Machine-learning estimates for known or invented materials (not calculations):

| crystal | symmetry | functional | N(E_F) [per eV per atom] |
|---|---|---|---|
| tetragonal ZrPd9Mg2 | P4/mmm | ML-DFT (r2SCAN) | 0.8 |